{"compound": "Ge2SiO6", "space_group": "P-421m", "method": "ML-r2SCAN with spin–orbit coupling", "conduction-band spin-splitting coefficient α [eV Å]": 0.0038}
{"compound": "monoclinic Bi1 Cd1 Nb1 O5", "space_group": "C2/c, no. 15", "method": "ML-r2SCAN with spin–orbit coupling", "conduction-band spin-splitting coefficient α [eV Å]": 0.0000}
{"compound": "monoclinic Ac2 K3 La1 S6", "space_group": "C2/m, no. 12", "method": "ML-r2SCAN with spin–orbit coupling", "conduction-band spin-splitting coefficient α [eV Å]": 0.0000}
{"compound": "orthorhombic Ag1 O6 Se2 Tm1", "space_group": "Pnma, no. 62", "method": "ML-r2SCAN with spin–orbit coupling", "conduction-band spin-splitting coefficient α [eV Å]": 0.0000}
{"compound": "tetragonal H1 La1 Li1 Sb1", "space_group": "P4/nmm, no. 129", "method": "ML-r2SCAN with spin–orbit coupling", "conduction-band spin-splitting coefficient α [eV Å]": 0.0000}
{"compound": "orthorhombic H5 Mn3 N2 Na1 O5", "space_group": "Pnnm, no. 58", "method": "ML-r2SCAN with spin–orbit coupling", "conduction-band spin-splitting coefficient α [eV Å]": 0.0000}
{"compound": "monoclinic Co2 O5 P1", "space_group": "C2/c, no. 15", "method": "ML-r2SCAN with spin–orbit coupling", "conduction-band spin-splitting coefficient α [eV Å]": 0.0000}
{"compound": "C4H5ErN2O7S", "space_group": "P21/c", "method": "ML-r2SCAN with spin–orbit coupling", "conduction-band spin-splitting coefficient α [eV Å]": 0.0000}
{"compound": "C6H3BrF5N", "space_group": "P-6m2", "method": "ML-r2SCAN with spin–orbit coupling", "conduction-band spin-splitting coefficient α [eV Å]": 0.0431}
{"compound": "monoclinic C4H7BrINAs2", "space_group": "Cc, no. 9", "method": "ML-r2SCAN with spin–orbit coupling", "conduction-band spin-splitting coefficient α [eV Å]": 0.1372}
{"compound": "orthorhombic Ag1 Li1 Nd1 O8 Y3", "space_group": "Cmmm, no. 65", "method": "ML-r2SCAN with spin–orbit coupling", "conduction-band spin-splitting coefficient α [eV Å]": 0.0000}
{"compound": "orthorhombic In2 Mg1 O6", "space_group": "Pmc2_1, no. 26", "method": "ML-r2SCAN with spin–orbit coupling", "conduction-band spin-splitting coefficient α [eV Å]": 0.0461}
{"compound": "Ta3NbBi2O12F2", "space_group": "P21/c", "method": "ML-r2SCAN with spin–orbit coupling", "conduction-band spin-splitting coefficient α [eV Å]": 0.0000}
{"compound": "tetragonal Br3 Na1 Se1", "space_group": "P-42_1c, no. 114", "method": "ML-r2SCAN with spin–orbit coupling", "conduction-band spin-splitting coefficient α [eV Å]": 0.1153}
{"compound": "GdYBiIO8", "space_group": "C2", "method": "ML-r2SCAN with spin–orbit coupling", "conduction-band spin-splitting coefficient α [eV Å]": 0.2459}
{"compound": "monoclinic C2H2Zn3S2N3", "space_group": "P2/c, no. 13", "method": "ML-r2SCAN with spin–orbit coupling", "conduction-band spin-splitting coefficient α [eV Å]": 0.0000}
{"compound": "trigonal Al1 Fr1 O8 S2", "space_group": "P-3, no. 147", "method": "ML-r2SCAN with spin–orbit coupling", "conduction-band spin-splitting coefficient α [eV Å]": 0.0000}
{"compound": "triclinic C5H16Cl2BiO9Se2", "space_group": "P-1, no. 2", "method": "ML-r2SCAN with spin–orbit coupling", "conduction-band spin-splitting coefficient α [eV Å]": 0.0000}
{"compound": "monoclinic Ag2 Na2 S4 Th1", "space_group": "C2/m, no. 12", "method": "ML-r2SCAN with spin–orbit coupling", "conduction-band spin-splitting coefficient α [eV Å]": 0.0000}
{"compound": "cubic Al3 Ga1 I2 O16 Rb6", "space_group": "Ia-3, no. 206", "method": "ML-r2SCAN with spin–orbit coupling", "conduction-band spin-splitting coefficient α [eV Å]": 0.0000}
{"compound": "monoclinic ZnH17C17N7O4", "space_group": "Cm, no. 8", "method": "ML-r2SCAN with spin–orbit coupling", "conduction-band spin-splitting coefficient α [eV Å]": 0.0407}
{"compound": "triclinic C12 F16 S2", "space_group": "P-1, no. 2", "method": "ML-r2SCAN with spin–orbit coupling", "conduction-band spin-splitting coefficient α [eV Å]": 0.0000}
{"compound": "monoclinic H1 La1 O1 Se1", "space_group": "P2_1/m, no. 11", "method": "ML-r2SCAN with spin–orbit coupling", "conduction-band spin-splitting coefficient α [eV Å]": 0.0000}
{"compound": "Ba2Ga4Se13", "space_group": "P21/c", "method": "ML-r2SCAN with spin–orbit coupling", "conduction-band spin-splitting coefficient α [eV Å]": 0.0000}
{"compound": "monoclinic Bi1 S3 Tl1 Zn1", "space_group": "P2_1/m, no. 11", "method": "ML-r2SCAN with spin–orbit coupling", "conduction-band spin-splitting coefficient α [eV Å]": 0.0000}
{"compound": "CsCaI2Br", "space_group": "P4/mmm", "method": "ML-r2SCAN with spin–orbit coupling", "conduction-band spin-splitting coefficient α [eV Å]": 0.0000}
{"compound": "Cs3BAs2", "space_group": "C2/c", "method": "ML-r2SCAN with spin–orbit coupling", "conduction-band spin-splitting coefficient α [eV Å]": 0.0000}
{"compound": "orthorhombic B1 Ba1 Bi1 F10", "space_group": "Pnma, no. 62", "method": "ML-r2SCAN with spin–orbit coupling", "conduction-band spin-splitting coefficient α [eV Å]": 0.0000}
{"compound": "trigonal Ag1 Ca1 Cl3", "space_group": "P-31m, no. 162", "method": "ML-r2SCAN with spin–orbit coupling", "conduction-band spin-splitting coefficient α [eV Å]": 0.0000}
{"compound": "monoclinic K2 N4 Ti1 U1", "space_group": "P2/m, no. 10", "method": "ML-r2SCAN with spin–orbit coupling", "conduction-band spin-splitting coefficient α [eV Å]": 0.0000}
{"compound": "orthorhombic Cl1 Ga1 S4 Sr3", "space_group": "Pnma, no. 62", "method": "ML-r2SCAN with spin–orbit coupling", "conduction-band spin-splitting coefficient α [eV Å]": 0.0000}
{"compound": "BiSbO2S", "space_group": "R3m", "method": "ML-r2SCAN with spin–orbit coupling", "conduction-band spin-splitting coefficient α [eV Å]": 0.9766}